Estimated by a model fitted to DFT

P63/mmc Ti3Al(0001) on Pbam Ca2SnO4(010) by ML-r2SCAN+rVV10 (remark: this method failed a lab check: work of separation) → work of separation W_sep 4.21 J m-2
PaOBr3(10-1) on top of NdS2(100) by ML-r2SCAN+rVV10 → work of separation W_sep 0.5 J m-2
Li2ZrF6(10-10) on top of AgInO2(01-12) by ML-r2SCAN+rVV10 → work of separation W_sep 0.43 J m-2
Hf2Te(100) on top of hexagonal Co(10-10) by ML-r2SCAN+rVV10 → work of separation W_sep 2.78 J m-2
P42/mnm ZnF2(100) on F-43m InSb(100) by ML-r2SCAN+rVV10 → work of separation W_sep 0.55 J m-2
Na(100) on top of InGaO3(11-20) by ML-r2SCAN+rVV10 (remark: this method failed a lab check: work of separation) → work of separation W_sep 2.19 J m-2
Nb4O5(100) on top of Sc2Se3(001) by ML-r2SCAN+rVV10 (remark: this method failed a lab check: work of separation) → work of separation W_sep 1.68 J m-2
Ru7B3(0001) on top of RbLuSe2(0001) by ML-r2SCAN+rVV10 (remark: this method failed a lab check: work of separation) → work of separation W_sep 0.62 J m-2
CaMoO4(001) on top of K2PdCl4(001) by ML-r2SCAN+rVV10 → work of separation W_sep 0.23 J m-2
hexagonal MoTe2(0001) on top of ZrGeO4(112) by ML-r2SCAN+rVV10 → work of separation W_sep 0.48 J m-2
MoP(0001) on top of Ni3Sn4(001) by ML-r2SCAN+rVV10 → work of separation W_sep 3.99 J m-2
ferroelectric orthorhombic ZrO2(210) on top of CuAlS2(101) by ML-r2SCAN+rVV10 → work of separation W_sep 1.52 J m-2